Estimated by a model fitted to DFT

estimated r2SCAN+rVV10 run on TaN (10-11) [P-6m2] on a TaON (111) substrate (remark: this method failed a lab check: work of separation) finished: work of interfacial separation = 3.45 J m⁻²